Surrogate-model predictions

| crystal | symmetry | system | method | result |
|---|---|---|---|---|
| InGaZnO4 | P2/m | I on O's site next to a vacancy of Zn, an ordered alloy | surrogate HSE | binding energy E$_{b}$ (positive if bound) for (I$_{\mathrm{O}}$–v$_{\mathrm{Zn}}$)[-] formed from I$_{\mathrm{O}}$[+] + v$_{\mathrm{Zn}}$[2-] 2.25 eV |
| sinoite (disilicon dinitride oxide) | - | v$_{\mathrm{N}}$–v$_{\mathrm{O}}$ pair | estimated HSE | binding energy E$_{b}$ (positive if bound) for (v$_{\mathrm{N}}$–v$_{\mathrm{O}}$)[2-] formed from v$_{\mathrm{N}}$[-] + v$_{\mathrm{O}}$[-] 0.77 eV |
| α-quartz SiO2 | P3221 | Sc on Si's site next to interstitial F | ML-HSE | binding energy E$_{b}$ (positive if bound) for (Sc$_{\mathrm{Si}}$–F$_{\mathrm{i}}$)[2-] formed from Sc$_{\mathrm{Si}}$[-] + F$_{\mathrm{i}}$[-] -0.43 eV |
| zinc-blende indium phosphide | F$\bar{4}$3m | Se$_{\mathrm{P}}$–Ta$_{\mathrm{In}}$ pair | ML-predicted HSE | binding energy E$_{b}$ (positive if bound) for (Se$_{\mathrm{P}}$–Ta$_{\mathrm{In}}$)[3+] formed from Se$_{\mathrm{P}}$[+] + Ta$_{\mathrm{In}}$[2+] -0.9 eV |
| diamond (carbon) | - | Be$_{\mathrm{C}}$–Be$_{\mathrm{i}}$ pair | ML-predicted HSE | binding energy E$_{b}$ (positive if bound) for (Be$_{\mathrm{C}}$–Be$_{\mathrm{i}}$)[0] formed from Be$_{\mathrm{C}}$[-] + Be$_{\mathrm{i}}$[+] 3.51 eV |
| anatase titanium dioxide | I4$_{1}$/amd | Ca$_{\mathrm{Ti}}$–v$_{\mathrm{O}}$ pair | surrogate HSE | binding energy E$_{b}$ (positive if bound) for (Ca$_{\mathrm{Ti}}$–v$_{\mathrm{O}}$)[2+] formed from Ca$_{\mathrm{Ti}}$[0] + v$_{\mathrm{O}}$[2+] 0.2 eV |
| magnesium oxide | Fm$\bar{3}$m | C$_{\mathrm{O}}$–Hf$_{\mathrm{Mg}}$ pair | ML-estimated HSE | binding energy E$_{b}$ (positive if bound) for (C$_{\mathrm{O}}$–Hf$_{\mathrm{Mg}}$)[6+] formed from C$_{\mathrm{O}}$[4+] + Hf$_{\mathrm{Mg}}$[2+] -2.74 eV |
| wurtzite ZnO | P63mc | Ca on Zn's site next to interstitial Cr | ML-estimated HSE | binding energy E$_{b}$ (positive if bound) for (Ca$_{\mathrm{Zn}}$–Cr$_{\mathrm{i}}$)[2+] formed from Ca$_{\mathrm{Zn}}$[0] + Cr$_{\mathrm{i}}$[2+] 0.17 eV |
| cubic gallium antimonide | - | C$_{\mathrm{Ga}}$–N$_{\mathrm{i}}$ pair | surrogate HSE | binding energy E$_{b}$ (positive if bound) for neutral pair from neutral constituents 1.87 eV |
| monoclinic zirconia | P2$_{1}$/c | Si$_{\mathrm{Zr}}$–Na$_{\mathrm{i}}$ pair | ML-HSE | binding energy E$_{b}$ (positive if bound) for (Si$_{\mathrm{Zr}}$–Na$_{\mathrm{i}}$)[-] formed from Si$_{\mathrm{Zr}}$[2-] + Na$_{\mathrm{i}}$[+] 1.17 eV |
| zinc-blende CdTe | F-43m | Li on Cd's site next to P on Te's site | ML-predicted HSE | binding energy E$_{b}$ (positive if bound) for neutral pair from neutral constituents 0.88 eV |
| 4H-silicon carbide | P6$_{3}$mc | Ge$_{\mathrm{Si}}$–O$_{\mathrm{Si}}$ pair | estimated HSE | binding energy E$_{b}$ (positive if bound) for (Ge$_{\mathrm{Si}}$–O$_{\mathrm{Si}}$)[2+] formed from Ge$_{\mathrm{Si}}$[0] + O$_{\mathrm{Si}}$[2+] 0.06 eV |
| beta-gallium oxide | - | Ge$_{\mathrm{Ga}}$–Fe$_{\mathrm{i}}$ pair | ML-HSE | binding energy E$_{b}$ (positive if bound) for (Ge$_{\mathrm{Ga}}$–Fe$_{\mathrm{i}}$)[2+] formed from Ge$_{\mathrm{Ga}}$[+] + Fe$_{\mathrm{i}}$[+] -0.51 eV |
| HZO | Pc | Ga$_{\mathrm{Zr}}$–O$_{\mathrm{i}}$ pair, alloy in an ordered configuration | ML-estimated HSE | binding energy E$_{b}$ (positive if bound) for Fermi level in the middle of the gap 0.13 eV |
| rhombohedral lanthanum aluminate | R$\bar{3}$c | C$_{\mathrm{Al}}$–Li$_{\mathrm{La}}$ pair | ML-HSE | binding energy E$_{b}$ (positive if bound) for (C$_{\mathrm{Al}}$–Li$_{\mathrm{La}}$)[-] formed from C$_{\mathrm{Al}}$[+] + Li$_{\mathrm{La}}$[2-] 0.77 eV |
| bixbyite indium oxide | - | Be$_{\mathrm{In}}$–Hf$_{\mathrm{In}}$ pair | surrogate HSE | binding energy E$_{b}$ (positive if bound) for Fermi level in the middle of the gap 0.52 eV |
| α-gallium nitride | - | v$_{\mathrm{N}}$–F$_{\mathrm{i}}$ pair | surrogate HSE | binding energy E$_{b}$ (positive if bound) for Fermi level at the valence band maximum 1.79 eV |
| hexagonal lanthanum oxide | P$\bar{3}$m1 | In$_{\mathrm{La}}$–Mn$_{\mathrm{i}}$ pair | estimated HSE | binding energy E$_{b}$ (positive if bound) for (In$_{\mathrm{La}}$–Mn$_{\mathrm{i}}$)[0] formed from In$_{\mathrm{La}}$[0] + Mn$_{\mathrm{i}}$[0] 0.57 eV |
| wurtzite aluminum nitride | - | Ag$_{\mathrm{Al}}$–Ta$_{\mathrm{Al}}$ pair | ML-HSE | binding energy E$_{b}$ (positive if bound) for (Ag$_{\mathrm{Al}}$–Ta$_{\mathrm{Al}}$)[0] formed from Ag$_{\mathrm{Al}}$[2-] + Ta$_{\mathrm{Al}}$[2+] 2.19 eV |
| tetragonal rutile tin dioxide | - | Ca$_{\mathrm{Sn}}$–Hf$_{\mathrm{Sn}}$ pair | estimated HSE | binding energy E$_{b}$ (positive if bound) for neutral pair from neutral constituents 0.53 eV |
| diamond-cubic germanium | Fd$\bar{3}$m | Sb$_{\mathrm{Ge}}$–Co$_{\mathrm{i}}$ pair | estimated HSE | binding energy E$_{b}$ (positive if bound) for (Sb$_{\mathrm{Ge}}$–Co$_{\mathrm{i}}$)[2+] formed from Sb$_{\mathrm{Ge}}$[+] + Co$_{\mathrm{i}}$[+] -0.35 eV |
| boron nitride | F$\bar{4}$3m | O$_{\mathrm{N}}$–P$_{\mathrm{B}}$ pair | surrogate HSE | binding energy E$_{b}$ (positive if bound) for (O$_{\mathrm{N}}$–P$_{\mathrm{B}}$)[3+] formed from O$_{\mathrm{N}}$[+] + P$_{\mathrm{B}}$[2+] -2.52 eV |
| 2H-molybdenum disulfide | - | Ga$_{\mathrm{Mo}}$–Re$_{\mathrm{Mo}}$ pair | surrogate HSE | binding energy E$_{b}$ (positive if bound) for (Ga$_{\mathrm{Mo}}$–Re$_{\mathrm{Mo}}$)[0] formed from Ga$_{\mathrm{Mo}}$[-] + Re$_{\mathrm{Mo}}$[+] 0.44 eV |
| α-quartz germanium dioxide | - | C$_{\mathrm{O}}$–Mo$_{\mathrm{Ge}}$ pair | estimated HSE | binding energy E$_{b}$ (positive if bound) for Fermi level at the conduction band minimum 1.01 eV |